The ML-estimated Vickers hardness H_V of PTaZr [Im-3m] is close to 1045 HV.
The ML-estimated Vickers hardness H_V of Co₉PrGe₄ is close to 2133 HV.